ML-r²SCAN+D3 gives a-As<sub>45</sub>Ge<sub>11</sub>S<sub>44</sub> (remark: a learned potential made the glass) a formation energy per atom (ΔE<sub>f</sub>) of -0.07 eV per atom.
ML-r²SCAN+D3 gives a-Sb<sub>19</sub>Ge<sub>3</sub>Se<sub>70</sub>Te<sub>8</sub> (remark: a learned potential made the glass) a formation energy per atom (ΔE<sub>f</sub>) of -0.04 eV per atom.